Learned estimates of DFT results for real and hypothetical materials (not calculations):

ML-r²SCAN gives La2CoPtAl4 (space group Amm2) a resistivity times mean free path of 19 ×10⁻¹⁶ Ω m².